yttrium pyrogermanate (Y₂Ge₂O₇) [P1̄, No. 2], (001) slab, from the bulk band edges / ML-r2SCAN / E_vac − E_VBM: 6.92 eV